Surrogate-model predictions

V(110) on LaAlO3(10−10) (rhombohedral perovskite structure) was studied in ML-estimated r²SCAN+rVV10 (remark: this method failed a lab check: a work of adhesion's change between two substrates), where its work of separation equals 2.01 J/m².

Within ML-estimated r²SCAN+rVV10, Fm-3m PbF2(111) on R-3m RbLaSe2(11-20) is found to have a work of separation of 0.83 J/m².